AuTa4C2 [Cmcm]
functional: ML-DFT-r2SCAN
plasma frequency along the direction where it is lowest: 2.70 eV

Ag2PtNi [P4mm]
functional: ML-DFT-r2SCAN
plasma frequency along the direction where it is lowest: 4.98 eV

GaZn7Ca2 [P-4m2]
functional: ML-DFT-r2SCAN
plasma frequency along the direction where it is lowest: 5.60 eV

Mg10Ge3Te3 [P-62m]
functional: ML-DFT-r2SCAN
plasma frequency along the direction where it is lowest: 1.35 eV